Source of all values: a machine-learned model estimating the named method's output, not calculations or measurements. Some random noise has been added.

Turning to the chlorine–silver complex (Cl_Ge–Ag_i) in diamond-cubic germanium, the ML-HSE complex binding energy (neutral pair from neutral constituents, positive if bound) amounts to 1.9 eV.
ML-HSE predicts the binding energy (positive if they attract) (between neutral defects) for Ti on Si's site next to interstitial Pd in diamond cubic Si (Fd-3m) to be about 1.96 eV.
For the pair binding energy (neutral defects, energy released on pairing) for a nearest-neighbor Wᵢ–V_O pair in anatase (TiO₂), the ML-HSE value is 0.5 eV.
For one Sn atom in place of a host Si atom where a-Ta0.9Nb0.1O2.5 meets Si(001) (remark: an idealized interface; a learned potential made the glass), we find the ML-r²SCAN interface segregation energy to be about -0.6 eV.
The ML-HSE pair binding energy for neutral defects (positive if bound) for the (Feᵢ + Cd_Ge) complex in α-Ge is 1.6 eV.
[ML-HSE] The E_bind (neutral pair from neutral constituents, positive means attraction) for C on Zn's site next to Sb on Zn's site in zinc-blende ZnS (F-43m) is 1.6 eV.
With exchange and correlation described by ML-r²SCAN, the interfacial segregation energy (energy at the preferred interface site, taking the semiconductor interior as zero) for Ta at an interstitial site at the buried interface of Mn5Ge3 (Mn5Si3 type)-covered SiGe(110) (remark: an idealized interface) is -2.31 eV.
Modelling P substituting for Si at the Si(110) face beneath a layer of Er (remark: an idealized interface) with ML-r²SCAN, one finds that the segregation energy (dopant energy at the best interface site minus that inside the semiconductor) is -1.2 eV.
With ML-r²SCAN, the interface segregation energy for an interface between a-Sc0.9Al0.1O1.5 and Si(001) containing B on the Si sublattice (remark: an idealized interface; a learned potential made the glass) is -0.5 eV.
The ML-r²SCAN functional places the segregation energy (minimum dopant energy over interface sites minus its energy within the semiconductor) for the HfGe/Si(001) interface with the B interstitial (remark: an idealized interface) at -5.0 eV.
According to ML-HSE, the total cluster binding energy for a dopant-vacancy complex of composition Te2Se2V in diamond-cubic Ge (remark: all defects neutral) equals 8.7 eV.
For Ga on a host lattice site at the plane of contact between TiNiGa and Ge(110) (remark: an idealized interface), the segregation energy (negative when the best interface site is more stable than a site inside the semiconductor) expected from ML-r²SCAN is -0.5 eV.
Our ML-HSE estimate of the binding energy (> 0 is attractive) for neutral pair from neutral constituents for chromium at an interstitial site neighboring a hydrogen-on-phosphorus substitution in 3C-GaP is 3.06 eV.
System: the Cu-Cr pair (Cu_{Si}–Cr_{i}) in Si; functional: ML-HSE; binding energy of the complex for neutral defects (isolated defects minus complex): 2.0 eV.
In this work, the interfacial segregation energy for the Pt/Si(001) interface with an extra Cu atom between lattice sites (remark: an idealized interface) at the ML-r²SCAN level is -1.58 eV.
With exchange and correlation described by ML-r²SCAN, the relaxed separation work (lower of the values for leaving the impurity on the film or on the substrate) for Au(001)/baddeleyite-structured HfO2(-111) with 8.0 atoms of B per square nanometre between film and substrate (remark: not checked against measurements) is 0.98 J m⁻².
